Sr5Se4S (Immm), N on S's site by ML-DFT-HSE06 (remark: further charges may be stable) -> (0/−1) defect level below the bottom of the conduction band 1.5 eV
CsNaSr2F6 (Pm-3m) by ML-DFT-HSE06 -> below-bandgap Fresnel reflectance 0.031
In2S3 (P61), (11-20) facet, from the bulk band edges by ML-DFT-HSE06 -> CBM depth below vacuum 4.3 eV
TeSe2O5 (C2/c) by ML-r2SCAN+rVV10 -> energy distance from the lowest conduction band to the next 0.2 eV